Estimated by a model fitted to DFT

- trigonal MgI2(0001)/trigonal CaMg2Sb2(0001) stack: ML-predicted r2SCAN+rVV10 ideal work of separation (W_sep) 0.2 J/m^2
- cubic RhSi(111)/hexagonal Pd2Si(0001) stack: ML-predicted r2SCAN+rVV10 ideal work of separation (W_sep) 3.91 J/m^2
- rutile IrO2(101)/NaCl-type ThGe(100) stack: ML-predicted r2SCAN+rVV10 ideal work of separation (W_sep) 3.48 J/m^2
- Cmcm Ta3N5(001) on Pnnm FeP2(001): ML-predicted r2SCAN+rVV10 ideal work of separation (W_sep) 2.22 J/m^2
- tetragonal FePt(001)/fcc Al(110) stack: ML-predicted r2SCAN+rVV10 ideal work of separation (W_sep) 4.87 J/m^2
- P4/mbm Mo3B2(100) on P3121 IrGe4(10-11): ML-predicted r2SCAN+rVV10 ideal work of separation (W_sep) 3.55 J/m^2
- I4/mmm ZrH2(101) on P63/mmc Cr2AlC(10-10): ML-predicted r2SCAN+rVV10 ideal work of separation (W_sep) 1.78 J/m^2
- hexagonal WSe2(0001)/Ruddlesden-Popper Ba2ZrS4(110) stack: ML-predicted r2SCAN+rVV10 ideal work of separation (W_sep) 0.24 J/m^2
- cubic TiC(100)/antiperovskite Ti3AlN(100) stack: ML-predicted r2SCAN+rVV10 ideal work of separation (W_sep) 2.81 J/m^2
- orthorhombic Pd3S(001)/cubic DyH2(110) stack: ML-predicted r2SCAN+rVV10 ideal work of separation (W_sep) 3.07 J/m^2
- orthorhombic YGe3(021)/fluorite CaF2(110) stack: ML-predicted r2SCAN+rVV10 (remark: this method failed a lab check: work of separation) ideal work of separation (W_sep) 0.4 J/m^2
- P63/mmc TaS2(0001) on Imm2 Cu2SnTe3(010): ML-predicted r2SCAN+rVV10 ideal work of separation (W_sep) 0.33 J/m^2
- Pnma LaYO3(001) on Pm-3m Na3OCl(110): ML-predicted r2SCAN+rVV10 ideal work of separation (W_sep) 1.24 J/m^2
- rock-salt NdS(100)/rock-salt MgO(100) stack: ML-predicted r2SCAN+rVV10 (remark: this method failed a lab check: work of separation) ideal work of separation (W_sep) 0.71 J/m^2
- fcc Co(110)/orthorhombic IrSi(010) stack: ML-predicted r2SCAN+rVV10 ideal work of separation (W_sep) 3.61 J/m^2
- hcp Os(10-11)/cubic FeNi3(110) stack: ML-predicted r2SCAN+rVV10 ideal work of separation (W_sep) 5.31 J/m^2